Estimates, from a fitted model

Columns: ML-estimated band gap [eV]; ML-estimated Debye temperature [K]; ML-estimated formation enthalpy [eV/atom]
Rb0.7Cs0.3TbCdSe3, 2.42 172 -1.54
CsCd<sub>0.98</sub>Tm<sub>0.02</sub>Cl<sub>3</sub>, 4.92 209 -1.84
Cs<sub>2</sub>Ag<sub>3</sub>Al<sub>3</sub>S<sub>7</sub>, 3.14 202 -1.12
Mg<sub>2</sub>Ge<sub>0.92</sub>As<sub>0.08</sub>, 0.75 469 -0.37
PtAs<sub>1.88</sub>Si<sub>0.12</sub>, 0.59 343 -0.55
GeSbTe3, 0.43 174 -0.13
Ba<sub>2</sub>In<sub>2</sub>Se<sub>4.95</sub>S<sub>0.05</sub>, 2.18 186 -1.44
RuSi<sub>0.42</sub>Ge<sub>0.58</sub> (space group P2<sub>1</sub>3, No. 198), 0.19 423 -0.48
Tl<sub>2</sub>TmGaS<sub>4</sub>, 2.25 194 -1.17
RbSnAuS<sub>3</sub>, 2.36 144 -0.68
LiSi<sub>3</sub>As<sub>3</sub>, 1.78 334 -0.29
Nb<sub>2</sub>K<sub>3</sub>Ag<sub>0.2</sub>Cu<sub>0.8</sub>S<sub>12</sub>, 1.74 221 -0.88
EuSiTaO6, 3.60 437 -3.35
Ba<sub>3</sub>CrO<sub>6</sub>, 1.52 245 -2.70
Zn<sub>2</sub>SnGeAs<sub>4</sub>, 0.86 301 -0.23
Ag<sub>2</sub>GaAlTe<sub>4</sub>, 1.69 184 -0.38
EuCo<sub>3</sub>Sc<sub>4</sub>O<sub>12</sub>, 1.85 536 -2.88
Tb<sub>2</sub>Ti<sub>2</sub>Se<sub>2</sub>O<sub>5</sub>, 1.18 355 -3.11
As<sub>1.6</sub>Sb<sub>0.4</sub>Se<sub>6</sub>SnTl<sub>2</sub>, 1.10 147 -0.31
CsSm(PS<sub>3</sub>)<sub>2</sub> (space group P2<sub>1</sub>/c, No. 14), 3.00 198 -1.20
Lu<sub>2</sub>V<sub>4</sub>O<sub>13</sub>, 2.81 377 -2.83
V<sub>2</sub>FeCoO<sub>7</sub>, 1.40 448 -2.06
Rb<sub>0.94</sub>Cu<sub>0.06</sub>InSe<sub>2</sub>, 2.20 158 -1.02
Ba<sub>3</sub>Gd<sub>2</sub>Nb<sub>4</sub>P<sub>4</sub>O<sub>26</sub>, 3.66 393 -3.08
Zn<sub>0.8</sub>Mg<sub>0.2</sub>WO<sub>4</sub> (space group P2/c, No. 13), 3.84 386 -2.22
K2BaNb2Se11, 1.54 171 -0.97
Pd<sub>0.5</sub>Cu<sub>0.5</sub>O<sub>2</sub>, 0.71 386 -0.42
Ba<sub>6</sub>Pd<sub>3</sub>Se<sub>8</sub>Br<sub>14</sub>, 1.74 150 -1.42
Li2TeSO6, 4.82 356 -1.79
Zn<sub>2</sub>Sm<sub>0.95</sub>Y<sub>0.05</sub>InSe<sub>5</sub>, 1.94 226 -1.13
Ba<sub>4</sub>InAgO<sub>6</sub>, 3.00 283 -2.38
Rb0.05Cs0.95AuS2O8, 2.61 214 -1.37